{"formula": "Al4VSn4O5", "sg": "P1", "xc": "ML-r2SCAN+rVV10", "shear modulus G [GPa]": 34.7}
{"formula": "NiGa2Se4", "sg": "C2", "xc": "ML-r2SCAN", "r2SCAN-calculated ε_inf": 8.3}
{"formula": "Ag2CdSnSe2Te2", "sg": "C2", "xc": "ML-r2SCAN+rVV10", "predicted bandgap energy [eV]": 0.20}
{"formula": "Sm3AlGa4P8", "sg": "P1", "case": "calculated at 300 K", "xc": "ML-r2SCAN", "isotopically pure κph [W m⁻¹ K⁻¹]": 3.5}
{"formula": "P6H9C3S2BrO", "sg": "Imm2", "case": "(0 1 0) face", "xc": "ML-r2SCAN+rVV10", "valence band maximum below the vacuum level [eV]": 5.73}
{"formula": "Ce4As3", "sg": "I-43d", "case": "(1 1 0) face", "xc": "ML-r2SCAN+rVV10", "surface formation energy [J/m^2]": 1.23}
{"formula": "VTcTe", "sg": "F-43m", "case": "(1 1 0) face", "xc": "ML-RPBE", "*CO adsorption energy ΔE from RPBE [eV]": -1.93}
{"formula": "Ti2InN", "sg": "P63/mmc", "case": "neutral In vacancy (VIn), at the In-rich extreme", "xc": "ML-PBEsol", "ΔEf [eV]": 2.20}
{"formula": "BeZr gate electrode on a-HfO2, interfacial oxygen 2 nm⁻²", "xc": "ML-r2SCAN", "remark": "a learned potential made the glass; this method failed a lab check", "effective work function [eV]": 3.53}
{"formula": "1L-PdSe2 on a TiC(100) electrode", "xc": "ML-r2SCAN+rVV10 with HSE06 band edges", "remark": "this method failed a lab check", "Ec − EF at the interface [eV]": 0.93}
{"formula": "crystalline W3ZrC4 gate electrode on a-Al2O3, interfacial oxygen 2 nm⁻²", "xc": "ML-r2SCAN", "remark": "a learned potential made the glass", "unrelaxed work of separation [J/m^2]": 2.53}
{"formula": "LaAl0.25Sc0.75O3/Ba0.5Pb0.5Hf0.25Ti0.75O3 heterostructure on SrZr0.75Sn0.25O3(001)", "xc": "an ML model of a dielectric-dependent hybrid + SOC", "remark": "this method failed a lab check", "valence-band offset (first layer minus the second layer) [eV]": -0.56}
{"formula": "Sr2CdBiSb", "sg": "Cmc21", "xc": "ML-r2SCAN+rVV10", "hole effective mass [m0]": 0.314}
{"formula": "HfHgPd4F13", "sg": "I4/mmm", "xc": "ML-r2SCAN, from the Fermi surface", "average plasma frequency ωp [eV]": 1.45}
{"formula": "Ti4InMn5", "sg": "P4/mmm", "xc": "ML-r2SCAN", "ΔHf [eV atom⁻¹]": -0.13}
{"formula": "In0.3125Ga0.6875P0.5625Sb0.4375/In0.5625Ga0.4375As heterostructure on In0.625Ga0.375P(001)", "xc": "ML-HSE06 + SOC", "remark": "this method failed a lab check", "valence-band offset (first layer minus the second layer) [eV]": 0.26}